Surrogate-model predictions

Within surrogate r2SCAN, the -2 state of Sn substituting Zn and migrating via a Zn vacancy in zinc-blende ZnS is found to have a migration barrier of 1.56 eV. The Ge_La-Mo_La complex in hexagonal La2O3 (P-3m1) was studied in estimated HSE06 (remark: shallow levels aren't counted), where its transition level above valence band (-4/-5) equals 5.21 eV. Within ML-HSE06, the nearest-neighbour configuration of a single Co interstitial and C occupying one O site in theta-Al2O3 (remark: shallow levels aren't counted) is found to have a ε(+4/+2) referenced to the valence band edge of 1.19 eV. Within surrogate HSE06, aluminum substituting for boron paired with tantalum at a boron site in bulk hexagonal BN is found to have a binding energy (positive if they attract) (Al_B(0) + Ta_B(0) → Al_B–Ta_B(0)) of 0.7 eV. Within surrogate HSE06, C on the P site paired with a P vacancy [+2] in GaP (F-43m) (zinc-blende) is found to have a rate-limiting migration barrier of 2.47 eV. Within ML-HSE06, a Cu atom occupying a Hf site next to a F atom at an interstitial site in Hf0.5Zr0.5O2 in hafnia's polar orthorhombic form, with Hf and Zr in alternate (001) planes is found to have a pair binding energy (Cu_Hf(-3) + F_i(-1) → Cu_Hf–F_i(-4)) of 0.11 eV. Within surrogate HSE06, vacancy-mediated Te diffusion in InP (F-43m) (zinc-blende, on P's site, paired with a vacancy of P, charge +2) is found to have a rate-limiting migration barrier of 2.55 eV. Te at a Ge site paired with a Mn interstitial in diamond-cubic Ge (Fd-3m) was studied in ML-predicted HSE06 (remark: shallow levels aren't counted), where its +3/+2 thermodynamic level (from VBM) equals 0.1 eV. A Ga interstitial next to an O_i interstitial in wurtzite GaN was studied in ML-predicted HSE06 (remark: shallow levels aren't counted), where its energy of the +3/+1 transition below the conduction band bottom equals 1.99 eV. Within ML-estimated HSE06, Nb_Ca + V_Ca complex in charge state -2 in CaF2 (Fm-3m) (fluorite-type) is found to have an energy barrier for diffusion (excluding formation) of 2.42 eV. Within ML-HSE06, Li(C) diffusing via V(C) with charge -2 in SiC (4H) is found to have a migration energy of 4.18 eV. Within ML-predicted r2SCAN, P_int [0] in SiGe, ordered as zinc blende (the real alloy is random) is found to have a rate-limiting migration barrier of 0.53 eV. Within surrogate HSE06, a complex of In replacing an Al atom and Sb in place of one Al atom in w-AlN (remark: shallow levels aren't counted) is found to have a (+2/0) level measured from the valence band maximum of 3.56 eV. Within estimated r2SCAN, interstitially diffusing I with charge -1 in LiTaO3 (R3c) (rhombohedral) is found to have a diffusion barrier of 1.16 eV. Within ML-estimated HSE06, the first-neighbour pair formed by a vacancy on the N sublattice and the Cr interstitial in orthorhombic Si2N2O (remark: shallow levels aren't counted) is found to have a 0/-1 level relative to the VBM of 4.52 eV. Within ML-r2SCAN, Sn substituting Si and migrating via a Si vacancy in TiSi2 (C54) is found to have a migration energy of 1.16 eV. Within surrogate HSE06, the Ni interstitial and La on the B sublattice side by side in cubic BAs (F-43m) is found to have a binding energy of the pair in charge state +1 of 0.23 eV. Interstitial Fe diffusion in Si3N4 (P63/m) (β-phase, charge +2) was studied in ML-estimated HSE06, where its rate-limiting migration barrier equals 0.33 eV. Within ML-HSE06, silicon in place of one oxygen atom next to interstitial chlorine in rhombohedral LaAlO3 is found to have a charge-conserving binding energy for Si_O(+1) + Cl_i(0) → Si_O–Cl_i(+1) of 1.8 eV. Within ML-estimated HSE06, the Be_Zn-N_i complex in cubic ZnTe is found to have a binding energy (positive if they attract) (Fermi level at the valence band's top) of 0.45 eV. The C_O-S_O complex in wurtzite ZnO (P63mc) was studied in ML-predicted HSE06 (remark: shallow levels aren't counted), where its transition level above valence band (+2/+1) equals 1 eV. Within estimated HSE06, a vacant Sc site and Cl substituting for O on neighbouring sites in bixbyite Sc2O3 is found to have a binding energy (positive if they attract) (Fermi level at mid-gap) of 2.48 eV. A nearest-neighbor pair of nitrogen replacing an oxygen atom and arsenic in place of one hafnium atom in monoclinic HfO2 was studied in ML-predicted HSE06 (remark: shallow levels aren't counted), where its +4/0 charge-state transition energy above the VBM equals 1.57 eV. Within surrogate HSE06, K on Zr's site next to a vacancy of Zr in zircon-type ZrSiO4 is found to have a binding energy (positive if they attract) (between neutral defects) of 1.48 eV.